Surrogate-model predictions

CoSi2(111)/Ho(0001) junction; estimated r²SCAN+rVV10; interfacial work of separation: 4.15 J/m²